* rhombohedral Bi₂Se₂S [R3m, #160], interstitial hydrogen atom, in the growth limit that most favours this defect: ML-r2SCAN+rVV10 with HSE06 band edges (remark: further charges may be stable) formation energy ΔEf with the Fermi level at the center of the bandgap 0.7 eV
* monoclinic Ni₃InSnSe₂ [C2/m, #12]: ML-r2SCAN meta-GGA predicted energy band gap 0.0 eV
* Pt5Sn4Ti [P4/mmm]: ML-r2SCAN meta-GGA bulk elastic modulus 147 GPa
* KY [P-1]: ML-r2SCAN meta-GGA electrical resistivity at 300 K 67 μΩ-cm
* orthorhombic Sr₃AlAs₃ [Cmce, #64], (001) face, from the bulk band edges: ML-HSE06 hybrid DFT ionization energy 3.7 eV
* monoclinic Sc₅SnSe₅ [C2/m, #12], (010) face: ML-r2SCAN+rVV10 work function Φ 3.9 eV
* triclinic Fe₃Nb [P1, #1], (11̄0) face: ML-r2SCAN meta-GGA work function Φ 4.1 eV
* CoAl(110) on an AlF₃(112̄0) substrate: ML-r2SCAN+rVV10 with HSE06 band edges Schottky barrier height for electrons 2.3 eV